Machine-learning estimates for real and hypothetical materials (not simulated directly):

* KPF6 (R-3), (0001) surface: ML-r2SCAN+rVV10 γ$_{surf}$ 0.23 J m⁻²